Estimated by a model fitted to DFT

Within estimated HSE06, germanium at a hafnium site next to nitrogen at an oxygen site in Hf0.5Zr0.5O2 in hafnia's polar orthorhombic form, with Hf and Zr in alternate (001) planes is found to have a binding energy for Ge_Hf(0) + N_O(+1) → Ge_Hf–N_O(+1) of 1.07 eV.